Calculated results with some random noise added

approximate HSE06 run on baddeleyite-type HfO2, tantalum–tin complex (TaHf–SnHf) (remark: some electrons of Sn_Hf–Ta_Hf(-2) may be the host's own) finished: (−1/−2) level's depth below the conduction band minimum = 0.76 eV